Neural-network predictions for known or invented materials (not simulated directly):

Task: estimate the ML-HSE06 result for monoclinic TaNa3O4 (space group #15).
Answer: RI 1.71

Q: What does ML-r2SCAN give for Zr8O2Sb (space group P-3m1)?
A: The cell volume per atom is 19.3 Å^3/atom.

Q: What does ML-r2SCAN give for rhombohedral BiIn2LuO6 (space group #161)?
A: The estimated direct gap E_g,dir with spin-orbit coupling included is 3.01 eV.

Task: estimate the ML-r2SCAN with HSE06 band edges result for a calcium atom occupying an yttrium lattice site (CaY) in trigonal YF3 (space group #165) (in the growth that favours it most) (remark: further charges may be stable).
Answer: E_form at the VBM (q = -1) 3.64 eV